Surrogate-model predictions:

When hexagonal Hf4Ti3Nb5Cu3 in P63 is calculated with ML-r2SCAN meta-GGA, the Drude plasma frequency is 2.47 eV. When amorphous silicon aluminum calcium oxynitride (Al/(Si+Al+Ca) = 0.38, Ca/(Si+Al+Ca) = 0.14, N/(N+O) = 0.06) is calculated with ML-r2SCAN with HSE06's shift (remark: a learned potential made the glass; this method failed a lab check), the estimated Tauc gap is 6.14 eV. We ran ML-r2SCAN+rVV10 on monoclinic Se8H12O4S in P21 and found that its electron band mass is 1.81 m_e. We ran ML-HSE06 + spin-orbit coupling on the interface of GaAs0.125P0.5625Sb0.3125 with AlP grown on Ge(110) (remark: this method failed a lab check) and found that its ΔE_c (AlP relative to GaAs0.125P0.5625Sb0.3125) is -0.49 eV. When amorphous In0.08Ge0.12Sb0.13Se0.67 is calculated with ML-r2SCAN with HSE06's shift (remark: a learned potential made the glass; this method failed a lab check), the estimated Tauc gap is 1.59 eV. When MgSePtO6 in P312 is calculated with ML-r2SCAN meta-GGA, the ε_∞ (r2SCAN) is 4.85. We ran ML-r2SCAN+rVV10 with HSE06 band edges on Ba2TiSi2O8 (110) (P4bm) with a WSe2 (0001) (P63/mmc) overlayer, lattice match 2 and found that its ΔE_v (WSe2 relative to Ba2TiSi2O8) is 2.51 eV. We ran ML-r2SCAN meta-GGA on triclinic Sc17GaMo3O36 in P1 (calculated at 300 K) and found that its κ_lat without phonon-isotope scattering is 3.6 W/m·K. When the a-Al0.7Be0.3O1.35/SiGe3 insulator-semiconductor interface is calculated with ML-r2SCAN with hybrid band edges (remark: a learned potential made the glass; this method failed a lab check), the ΔE_c (Al0.7Be0.3O1.35 relative to SiGe3) is 2.75 eV. We ran ML-r2SCAN meta-GGA on tetragonal MgNi3Hg2 in I41/amd and found that its E_form is 0.04 eV per atom. We ran ML-HSE06 + spin-orbit coupling on Al0.125Ga0.875Sb/Al0.9375Ga0.0625As on GaAs(001) (remark: this method failed a lab check) and found that its ΔE_v (Al0.125Ga0.875Sb relative to Al0.9375Ga0.0625As) is 1.66 eV. We ran ML-r2SCAN meta-GGA on a neutral S vacancy in Ti2S3 in P-31c (S-rich) and found that its energy of formation is 3.66 eV. We ran ML-r2SCAN+rVV10 with HSE06 band edges on Li3TaO4 (001) (C2/c) with a LiI (100) (Fm-3m) overlayer and found that its ΔE_v (LiI relative to Li3TaO4) is 2.29 eV. When Ni (100) (Fm-3m) on TbMg (100) (Pm-3m) is calculated with ML-r2SCAN+rVV10 (remark: this method failed a lab check), the work of separation (WoS) is 3.63 J/m2. We ran ML-r2SCAN meta-GGA on amorphous Si58Y23La11Ti8 oxide (remark: a learned potential made the glass) and found that its estimated band gap including tail states is 3.60 eV. We ran ML-r2SCAN+rVV10 on amorphous Mg–Nb–O (27.4 at.% Mg, 12.9 at.% Nb and 59.7 at.% O) (remark: a learned potential made the glass) and found that its energy of formation ΔE_f is -2.93 eV per atom.